Machine-learning estimates, not calculations

Formula & Symmetry & Case & Method & Result \\
\hline
A-type lanthanum(III) oxide & - & Cl$_\text{O}$-Zr$_\text{La}$ associate & ML-estimated DFT-HSE06 & binding energy (positive if they attract) (Cl_O(+1) + Zr_La(+1) → Cl_O–Zr_La(+2)) 0.45 eV \\
α-quartz germanium oxide & P3$_1$21 & Sb$_\text{i}$ migration, 1- charge state & estimated DFT-HSE06 & migration barrier 1.11 eV \\